Surrogate-model predictions

zinc monoselenide (ZnSe), (F_Se + S_Se) complex by ML-estimated hybrid DFT (HSE06) -> binding energy (Fermi energy at the valence band edge, isolated defects minus complex) 0.13 eV
diamond-cubic carbon (Fd-3m, No. 227), interstitial Ag (Agᵢ) diffusion, q=0 by ML-predicted DFT (r2SCAN) -> migration barrier 1.86 eV
hexagonal lanthanum sesquioxide, (Al_La + S_O) complex by surrogate hybrid DFT (HSE06) -> binding energy (Al_La⁰ + S_O⁰ -> (Al_La-S_O)⁰, isolated defects minus complex) 1.01 eV
sinoite (disilicon dinitride oxide), (Ge_Si + Hᵢ) complex by ML-estimated hybrid DFT (HSE06) (remark: shallow levels aren't counted) -> charge-state transition level (-3/-1) under the CBM 0.38 eV
TiO2 (P42/mnm), Mo migration by the interstitial mechanism, rutile, charge +6 by ML-DFT (r2SCAN) -> migration barrier 1.27 eV
2H-WSe2 (P63/mmc), Si on W's site next to interstitial H by ML-predicted hybrid DFT (HSE06) -> binding energy (neutral pair from neutral constituents, isolated defects minus complex) 1.55 eV
sphalerite (zinc monosulfide), (O_S + Te_S) complex by ML-predicted hybrid DFT (HSE06) (remark: shallow levels aren't counted) -> charge-state transition level (+1/+2) referenced to the VBM 0.19 eV
gallium mononitride (GaN), (O_N + Gaᵢ) complex by ML-estimated hybrid DFT (HSE06) (remark: shallow levels aren't counted) -> charge-state transition level (+2/+4) referenced to the VBM 1.2 eV
alpha-tin(II) oxide (P4/nmm, No. 129), (Ag_Sn + Ga_Sn) complex by surrogate hybrid DFT (HSE06) -> binding energy (neutral pair from neutral constituents, isolated defects minus complex) 0.39 eV
monoclinic gallium sesquioxide, (Ti_Ga + Clᵢ) complex by surrogate hybrid DFT (HSE06) -> binding energy (Ti_Ga⁰ + Clᵢ⁻¹ -> (Ti_Ga-Clᵢ)⁻¹, isolated defects minus complex) 0.37 eV
o-hafnium(IV) oxide (Pca2₁, No. 29), (Fᵢ + Mnᵢ) complex by estimated hybrid DFT (HSE06) -> binding energy (neutral pair from neutral constituents, isolated defects minus complex) 2.88 eV
rhombohedral lithium metatantalate (R3c, No. 161), interstitial As (Asᵢ) diffusion, q=+3 by ML-predicted DFT (r2SCAN) -> migration barrier 2.15 eV
germanium (Ge), (K_Ge + Oᵢ) complex by estimated hybrid DFT (HSE06) -> binding energy (Fermi energy at mid-gap, isolated defects minus complex) 0.89 eV
ordered crystalline indium gallium zinc oxide (P2/m, No. 10), interstitial B (Bᵢ) diffusion, q=+1 by ML-predicted DFT (r2SCAN) -> migration barrier 1.26 eV
SiC (P63mc), Lu migration by the vacancy mechanism, 4H, on Si's site, paired with a vacancy of Si, charge -1 by ML-DFT (r2SCAN) -> migration barrier 4.32 eV
monoclinic zirconium(IV) oxide, (Be_Zr + Ta_Zr) complex by surrogate hybrid DFT (HSE06) -> binding energy (neutral pair from neutral constituents, isolated defects minus complex) 3.49 eV
zirconium(IV) silicate (ZrSiO₄) (I4₁/amd, No. 141), (V_Si + V_Zr) complex by ML-predicted hybrid DFT (HSE06) (remark: shallow levels aren't counted) -> charge-state transition level (-5/-4) referenced to the VBM 3.55 eV
cadmium(II) telluride (CdTe), (Na_Cd + Oᵢ) complex by ML-predicted hybrid DFT (HSE06) -> binding energy (Fermi energy at mid-gap, isolated defects minus complex) 0.31 eV
α-quartz SiO2 (P3221), C on Si's site next to interstitial N by ML-hybrid DFT (HSE06) -> binding energy (C_Si⁰ + Nᵢ⁻¹ -> (C_Si-Nᵢ)⁻¹, isolated defects minus complex) 1.22 eV
ordered Hf₀.₅Zr₀.₅O₂ (Pc, No. 7), (La_Hf + S_O) complex, atomically ordered alloy by ML-hybrid DFT (HSE06) -> binding energy (La_Hf⁻¹ + S_O⁰ -> (La_Hf-S_O)⁻¹, isolated defects minus complex) 0.24 eV
hafnium(IV) silicate (HfSiO₄) (I4₁/amd, No. 141), (Al_Hf + Cu_Hf) complex by ML-hybrid DFT (HSE06) -> binding energy (Al_Hf⁻¹ + Cu_Hf⁻² -> (Al_Hf-Cu_Hf)⁻³, isolated defects minus complex) -0.17 eV
sapphire (aluminum(III) oxide), (Si_O + Y_Al) complex by surrogate hybrid DFT (HSE06) (remark: shallow levels aren't counted) -> charge-state transition level (0/+1) referenced to the VBM 3.32 eV
indium monophosphide (InP), (La_In + Hᵢ) complex by estimated hybrid DFT (HSE06) (remark: shallow levels aren't counted) -> charge-state transition level (-1/+1) referenced to the VBM 1.34 eV
beta-trisilicon tetranitride, (C_Si + Ca_Si) complex by ML-estimated hybrid DFT (HSE06) -> binding energy (C_Si⁰ + Ca_Si⁻² -> (C_Si-Ca_Si)⁻², isolated defects minus complex) 1.1 eV
rutile tin(IV) oxide (P4₂/mnm, No. 136), (Mg_Sn + Nᵢ) complex by surrogate hybrid DFT (HSE06) (remark: shallow levels aren't counted) -> charge-state transition level (+1/+2) referenced to the VBM 0.17 eV
nickel (Ni), V_Ni-mediated Ru_Ni diffusion by ML-DFT (r2SCAN) -> migration barrier 1.41 eV
cubic yttrium sesquioxide, (B_Y + Hᵢ) complex by estimated hybrid DFT (HSE06) (remark: shallow levels aren't counted) -> charge-state transition level (+2/+3) under the CBM 5.33 eV
h-boron nitride (P6₃/mmc, No. 194), (As_B + Li_B) complex by surrogate hybrid DFT (HSE06) (remark: shallow levels aren't counted) -> charge-state transition level (0/+1) referenced to the VBM 1.47 eV
argutite (germanium(IV) oxide), (Ga_Ge + Fᵢ) complex by ML-predicted hybrid DFT (HSE06) -> binding energy (Ga_Ge⁻¹ + Fᵢ⁰ -> (Ga_Ge-Fᵢ)⁻¹, isolated defects minus complex) 0.24 eV
fluorite calcium difluoride, (Hf_Ca + Sn_Ca) complex by ML-hybrid DFT (HSE06) -> binding energy (neutral pair from neutral constituents, isolated defects minus complex) 1.27 eV
zinc monoxide (ZnO), (Li_Zn + Ni_Zn) complex by estimated hybrid DFT (HSE06) -> binding energy (Li_Zn⁰ + Ni_Zn⁺¹ -> (Li_Zn-Ni_Zn)⁺¹, isolated defects minus complex) 0.86 eV
elemental silicon (Si), (As_Si + Kᵢ) complex by ML-estimated hybrid DFT (HSE06) -> binding energy (Fermi energy at mid-gap, isolated defects minus complex) -0.39 eV